Cs2Li3GaS4 (Ibam) / ML-r²SCAN+rVV10 / Young's modulus: 43.7 GPa
orthorhombic Ba$_3$Te$_2$S (No. 71) / ML-r²SCAN+rVV10 / Young's modulus: 50 GPa
triclinic Ti$_{10}$H$_5$IO$_3$ (No. 2) / ML-r²SCAN+rVV10 / Young's modulus: 142 GPa
monoclinic MnScAsO$_5$ (No. 15) / ML-r²SCAN+U / Young's modulus: 125 GPa
NiRuSi3 (I4mm) / ML-r2SCAN / Young's modulus: 212 GPa
monoclinic Fr$_3$BS$_3$ (No. 14) / ML-r2SCAN / Young's modulus: 18.0 GPa
triclinic MgPd$_3$Se$_7$ (No. 2) / ML-r2SCAN / Young's modulus: 50 GPa
tetragonal ReV$_3$H$_4$ (No. 119) / ML-PBEsol / Young's modulus: 216 GPa
orthorhombic CoIrSi (No. 62) / ML-r2SCAN / Young's modulus: 259 GPa
Li2NiAg4 (Cmcm) / ML-r2SCAN / Young's modulus: 69 GPa
monoclinic Pt$_2$GaSn (No. 11) / ML-r²SCAN+rVV10 / Young's modulus: 133 GPa
monoclinic BaTaVO$_6$ (No. 4) / ML-r²SCAN+rVV10 / Young's modulus: 99 GPa